{"formula": "AlSiPS", "sg": "P3m1", "case": "interstitial Si", "xc": "ML-r2SCAN with HSE06 band edges", "remark": "further charges may be stable", "transition level above valence band (+1/0) [eV]": 0.99}